These calculated values have been blurred a little, so none is exact

monoclinic HfO2, In on Hf's site next to N on O's site by approximate HSE06 → binding energy of the +3 complex 2.11 eV